## La2BiNiO6 [P-1]
ML-r²SCAN+U results
remark: without LO-TO splitting
highest optical phonon frequency at Γ: 565 cm^-1

## Ba3ZnTiMoO9 [P3m1]
ML-r²SCANh results
remark: without LO-TO splitting
highest optical phonon frequency at Γ: 822 cm^-1

## rhombohedral Al7S10 [R32, No. 155]
ML-r²SCAN+rVV10 results
remark: without LO-TO splitting
highest optical phonon frequency at Γ: 555 cm^-1

## LiP [P3221]
ML-r2SCAN results
remark: without LO-TO splitting
highest optical phonon frequency at Γ: 454 cm^-1

## orthorhombic ZrCrZnS4 [Imma, No. 74]
ML-r²SCAN+U results
remark: without LO-TO splitting
highest optical phonon frequency at Γ: 369 cm^-1

## K5Nb(CN)8 [I-4]
ML-r2SCAN results
remark: without LO-TO splitting
highest optical phonon frequency at Γ: 2240 cm^-1

## orthorhombic Ba4TeO2S [Imma, No. 74]
ML-r²SCAN+rVV10 results
remark: without LO-TO splitting
highest optical phonon frequency at Γ: 365 cm^-1

## orthorhombic BiSbS4 [Cmc2_1, No. 36]
ML-r²SCANh results
remark: without LO-TO splitting
highest optical phonon frequency at Γ: 373 cm^-1

## monoclinic MgDy4S7 [C2/m, No. 12]
ML-r²SCAN+rVV10 results
remark: without LO-TO splitting
highest optical phonon frequency at Γ: 366 cm^-1

## rhombohedral ScZrP [R3m, No. 160]
ML-r²SCAN+rVV10 results
remark: without LO-TO splitting
highest optical phonon frequency at Γ: 348 cm^-1

## rhombohedral Ti2PbBaO6 [R3m, No. 160]
ML-r²SCAN+D4 results
remark: without LO-TO splitting
highest optical phonon frequency at Γ: 770 cm^-1

## orthorhombic PdSrS2 [Cmcm, No. 63]
ML-r2SCAN results
remark: without LO-TO splitting
highest optical phonon frequency at Γ: 339 cm^-1

## cubic Ni4Ga2AlGe9 [P-43m, No. 215]
ML-r2SCAN results
remark: without LO-TO splitting
highest optical phonon frequency at Γ: 279 cm^-1

## tetragonal In4Zn [I4/m, No. 87]
ML-r2SCAN results
remark: without LO-TO splitting
highest optical phonon frequency at Γ: 140 cm^-1

## Li3AlAgF9 [R3]
ML-r2SCAN results
remark: without LO-TO splitting
highest optical phonon frequency at Γ: 636 cm^-1

## GdBi3Fe4O12 [Pm]
ML-r²SCAN+U results
remark: without LO-TO splitting
highest optical phonon frequency at Γ: 658 cm^-1

## triclinic MgAg2GeS4 [P1, No. 1]
ML-r2SCAN results
remark: without LO-TO splitting
highest optical phonon frequency at Γ: 390 cm^-1

## tetragonal Hf3Si2 [P4/mbm, No. 127]
ML-r2SCAN results
remark: without LO-TO splitting
highest optical phonon frequency at Γ: 417 cm^-1

## rhombohedral BeSr4O5 [R-3m, No. 166]
ML-r²SCAN+rVV10 results
remark: without LO-TO splitting
highest optical phonon frequency at Γ: 871 cm^-1

## tetragonal InPuBa5GeO11 [P4/ncc, No. 130]
ML-r2SCAN results
remark: without LO-TO splitting
highest optical phonon frequency at Γ: 758 cm^-1

## rhombohedral Sb2HfSnO6 [R3, No. 146]
ML-r²SCAN+U results
remark: without LO-TO splitting
highest optical phonon frequency at Γ: 721 cm^-1

## trigonal Mn2C [P-31m, No. 162]
ML-r2SCAN results
remark: without LO-TO splitting
highest optical phonon frequency at Γ: 632 cm^-1

## CdCa5S6 [C2/m]
ML-r2SCAN results
remark: without LO-TO splitting
highest optical phonon frequency at Γ: 292 cm^-1

## rhombohedral HfOS (hafnium oxysulfide) [R-3m, No. 166]
ML-r2SCAN results
remark: without LO-TO splitting
highest optical phonon frequency at Γ: 585 cm^-1

## LiBiF4 [P213]
ML-r2SCAN results
remark: without LO-TO splitting
highest optical phonon frequency at Γ: 515 cm^-1

## rhombohedral ordered Ge0.5Si0.5P [R3m, No. 160]
ML-r2SCAN results
remark: without LO-TO splitting
highest optical phonon frequency at Γ: 512 cm^-1

## rhombohedral ZrF2 (zirconium difluoride) [R3m, No. 160]
ML-HSE06+D3 results
remark: without LO-TO splitting
highest optical phonon frequency at Γ: 495 cm^-1

## Mg8CuSn7As15 [P2/m]
ML-r2SCAN results
remark: without LO-TO splitting
highest optical phonon frequency at Γ: 291 cm^-1

## monoclinic VTaBa2S6 [C2/m, No. 12]
ML-r²SCANh results
remark: without LO-TO splitting
highest optical phonon frequency at Γ: 423 cm^-1

## CoSiN2 [I-42d]
ML-r2SCAN results
remark: without LO-TO splitting
highest optical phonon frequency at Γ: 915 cm^-1

## cubic Co3Ni [Pm-3m, No. 221]
ML-r2SCAN results
remark: without LO-TO splitting
highest optical phonon frequency at Γ: 277 cm^-1

## AsZrTaO6 [P42nm]
ML-r²SCAN+U results
remark: without LO-TO splitting
highest optical phonon frequency at Γ: 858 cm^-1